Machine-learning estimates, not calculations

[ML-predicted r2SCAN] SiC, In_i in charge state +3, 3C: diffusion barrier = 3.3 eV
[ML-estimated r2SCAN] Au, Hf_Au–V_Au pair, fcc: activation energy for migration = 1.04 eV
[surrogate r2SCAN] InP [F-43m], Ar in interstitial configuration carrying total charge +2, zinc-blende: diffusion barrier = 1.45 eV
[ML-r2SCAN] fcc Ni, substitutional Hf on the Ni sublattice diffusing with a Ni vacancy: migration energy = 1.37 eV
[estimated HSE06] ZrSiO4, interstitial Al in the +1 charge state, zircon-type: migration enthalpy = 1.22 eV
[ML-estimated r2SCAN] ZnS, Be interstitial in charge state +2, zinc-blende: migration barrier = 0.8 eV
[surrogate HSE06] zinc-blende GaAs, F_As with a neighbouring V_As with charge +1: migration enthalpy = 2.57 eV
[ML-predicted HSE06] Ge [Fd-3m], interstitial Br with charge -1, diamond-cubic: rate-limiting migration barrier = 1.23 eV
[ML-r2SCAN] C, Sc on the C site paired with a C vacancy, q = -2, diamond-cubic: rate-limiting migration barrier = 7.76 eV
[surrogate HSE06] InGaZnO4 [P2/m], Ti_i [+3], ordered crystalline: migration energy = 1.36 eV
[ML-estimated r2SCAN] Rh [Fm-3m], platinum hopping via vacancies, fcc, on Rh's site, paired with a vacancy of Rh: energy barrier for diffusion (excluding formation) = 1.9 eV
[surrogate r2SCAN] fcc Al, Ba on Al moving with a neighbouring V_Al: migration barrier = 1.65 eV
[estimated HSE06] Al2O3 [C2/m], migration of interstitial As, θ-phase, charge +5: hopping barrier for long-range diffusion = 2.43 eV
[surrogate HSE06] Sc2O3, Fe_Sc with a neighbouring V_Sc, q = +2, bixbyite: long-range migration barrier = 2.63 eV
[estimated r2SCAN] GaSb, interstitial Au atoms, q = +1, zinc-blende: hopping barrier for long-range diffusion = 0.32 eV
[estimated r2SCAN] ZrO2, Zn_int with charge +2, monoclinic: kinetic barrier to long-range diffusion = 2.16 eV
[surrogate r2SCAN] AlN [P63mc], interstitial Ta in the 0 charge state, wurtzite: long-range migration barrier = 1.66 eV
[estimated r2SCAN] Cu2O [Pn-3m], migration of interstitial iodine, cuprite, charge -1: long-range migration barrier = 0.34 eV
[estimated r2SCAN] In2O3, interstitially diffusing As [+1], bixbyite: migration enthalpy = 1.15 eV
[ML-predicted r2SCAN] InGaAs2, +1 state of interstitial Li atoms, ordered zinc-blende: activation energy for migration = 0.44 eV
[surrogate HSE06] GeO2, Nb(i) [+2], rutile: energy barrier for diffusion (excluding formation) = 2.03 eV
[estimated r2SCAN] orthorhombic Si2N2O, +2 state of interstitially diffusing Cd: diffusion barrier = 0.73 eV
[estimated r2SCAN] SiO2, mobile interstitial Ga in charge state +1, α-quartz: migration energy = 0.35 eV
[ML-predicted r2SCAN] TaC, Fe_Ta-V_Ta pair, rock-salt: migration barrier = 4.62 eV
[ML-estimated r2SCAN] HfO2 [Pca21], P_O + V_O complex, q = +1, polar orthorhombic: kinetic barrier to long-range diffusion = 1.72 eV
[surrogate r2SCAN] Ag [Fm-3m], interstitial F atoms, fcc: activation energy for migration = 0.3 eV
[estimated r2SCAN] La2O3 [P-3m1], mobile interstitial Co carrying total charge -1, hexagonal: migration barrier = 0.8 eV
[ML-predicted HSE06] MgO [Fm-3m], interstitial nitrogen diffusion, rock-salt, charge +3: hopping barrier for long-range diffusion = 1.52 eV
[estimated r2SCAN] rutile SnO2, interstitially diffusing Br in charge state -1: hopping barrier for long-range diffusion = 0.3 eV
[ML-predicted r2SCAN] CoSi2, substitutional Ti on the Si sublattice diffusing with a Si vacancy, fluorite-type: kinetic barrier to long-range diffusion = 1.95 eV
[surrogate r2SCAN] C54 TiSi2, As_Ti with a neighbouring V_Ti: hopping barrier for long-range diffusion = 3.94 eV
[ML-HSE06] HfSiO4 [I41/amd], +1 state of interstitially diffusing P, zircon-type: long-range migration barrier = 1.26 eV